Surrogate-model predictions

compound; theory; remark; ideal work of separation [J/m²]
CsCl-type NdCd(100)/L12 VRh3(100); surrogate r2SCAN+rVV10; -; 4.45
Pb(111) on TiO2(001) (brookite structure); surrogate r2SCAN+rVV10; this method failed a lab check: a work of adhesion's change between two substrates; 0.45
I4/mmm In(110) on C2/m Ni3Sn4(001); surrogate r2SCAN+rVV10; -; 1.5
orthorhombic W2C(111)/cubic K2SnCl6(100); surrogate r2SCAN+rVV10; this method failed a lab check: work of separation; 1.01
hexagonal Y5Ge3(0001)/trigonal BaMg2P2(0001); surrogate r2SCAN+rVV10; this method failed a lab check: work of separation; 1.66
fcc Cu(100)/tetragonal CoPt(101); surrogate r2SCAN+rVV10; -; 3.46
Im-3m K(110) on Fd-3m LaRh2(100); surrogate r2SCAN+rVV10; -; 1.02
Al(111) coating on ReO3(110); surrogate r2SCAN+rVV10; this method has passed no lab check, and failed one on pairs that react; 2.06
trigonal Ag2F(10-10)/PbFCl-type NdOCl(001); surrogate r2SCAN+rVV10; this method failed a lab check: work of separation; 0.8
hexagonal MoS2(0001)/orthorhombic Sc2Te3(001); surrogate r2SCAN+rVV10; -; 0.26
CsCl-type YbIn(110)/tetragonal HgCdTe2(112) [zincblende (110)]; surrogate r2SCAN+rVV10; this method failed a lab check: work of separation; 1.3
Pnnm Pd2B(101) on Pm-3n Nb3Ge(110); surrogate r2SCAN+rVV10; -; 4.02
hcp Lu(0001)/orthorhombic Ag2SO4(001); surrogate r2SCAN+rVV10; this method failed a lab check: work of separation; 3.29
hexagonal VB2(10-12)/bcc Li(110); surrogate r2SCAN+rVV10; -; 2.69
Pb(001) coating on Pd-terminated PdCoO2(0001); surrogate r2SCAN+rVV10; this method has passed no lab check, and failed one on pairs that react; 3.11
B20 PdGa(110)/monoclinic Ni3Sn4(001); surrogate r2SCAN+rVV10; -; 2.08
rock-salt NdTe(100)/aragonite-type LaBO3(101); surrogate r2SCAN+rVV10; this method failed a lab check: work of separation; 0.73
P6/mmm BaAg5(0001) on P42/mnm TaO2(100); surrogate r2SCAN+rVV10; -; 1.07
bcc Na(110)/hexagonal Ta4AlC3(0001); surrogate r2SCAN+rVV10; -; 1.42
Ir(001) coating on WSi2(101); surrogate r2SCAN+rVV10; this method has passed no lab check, and failed one on pairs that react; 5.07
tetragonal Nb3B2(110)/cubic LaSn3(100); surrogate r2SCAN+rVV10; -; 3.13
Fm-3m Al(110) on P213 PtAl(110); surrogate r2SCAN+rVV10; -; 3.27
orthorhombic SrRuO3(010)/cubic Co2MnGa(110); surrogate r2SCAN+rVV10; -; 3.5
fcc Ag(100)/body-centered tetragonal In(001); surrogate r2SCAN+rVV10; -; 1.7
Cmcm Zr3AlN(021) on P42/mnm MgH2(110); surrogate r2SCAN+rVV10; this method failed a lab check: work of separation; 2.2
Pt3Sn(111) coating on Ti-terminated Ti2GaC(0001); surrogate r2SCAN+rVV10; this method has passed no lab check, and failed one on pairs that react; 4.96
γ′-Cu3Al(100)/orthorhombic TiGe2(010); surrogate r2SCAN+rVV10; -; 2.33
orthorhombic Pd3S(001)/hexagonal Cd(0001); surrogate r2SCAN+rVV10; -; 2.38
Pm-3m TiTc(110) on I-42m Ag2ZnSnS4(001); surrogate r2SCAN+rVV10; this method failed a lab check: work of separation; 2.88
Cr(110) coating on layered boron nitride-structured BN(0001); surrogate r2SCAN+rVV10; this method failed its lab check; 1.26
bcc Ta(100)/cubic Ir(100); surrogate r2SCAN+rVV10; -; 6.1
cubic ZrIr3(100)/tetragonal WB(112); surrogate r2SCAN+rVV10; -; 5.23